formula, theory, remark, result
junction between In₀.₆₂₅Ga₀.₃₇₅P₀.₆₂₅Sb₀.₃₇₅ and Cd₀.₈₁₂₅Mg₀.₁₈₇₅S₀.₈₇₅Te₀.₁₂₅ on Ge(110), ML-HSE06+SOC, this method failed a lab check, electron barrier from the first layer into the second -0.2 eV
Cmcm CaSO4(010) on P21/c TaON(100), ML-r²SCAN+rVV10 with HSE06 band edges, -, valence offset (film less substrate) -1.4 eV